Every entry in this file is a machine-learned estimate of what the listed functional would return, not a calculated or measured result. Some random noise has been added.

Turning to substitutional C on the Si site next to substitutional Co on the Si site in Si (Fd-3m) (remark: all defects neutral), the ML-estimated HSE06 defect-pair binding energy amounts to about 0.5 eV.
For reference, the ML-estimated HSE06 pair dissociation energy (energy needed to split the neutral pair into isolated neutral defects) for a pair of adjacent defects in SiGe, ordered as zinc blende (the real alloy is random) comprising the Ag interstitial and H at a site normally held by Si is about 2.9 eV.
ML-estimated HSE06 neutral-state binding energy for an extra Cl atom between lattice sites paired with an extra O atom between lattice sites at nearest-neighbour distance in germanium: 0.5 eV.
With the ML-estimated HSE06 functional, the binding energy (drop in energy from two distant neutral defects to one neutral pair) for the defect formed when a vacancy on the Si sublattice captures one Zn atom in an interstitial position in SiGe, ordered as zinc blende (the real alloy is random) works out to about 4.2 eV.
The entry for Br on the Si sublattice and Re occupying one Si site on neighbouring sites in SiGe, ordered as zinc blende (the real alloy is random) records the ML-estimated HSE06 binding energy (energy released when two neutral defects form a neutral pair) as 2.16 eV.
In this work, the complex binding energy (sum of the two neutral formation energies minus that of the neutral pair) for a vacancy on the Ge sublattice in the first coordination shell of vanadium on the Si sublattice in SiGe, ordered as zinc blende (the real alloy is random) at the ML-estimated HSE06 level is about 2.76 eV.
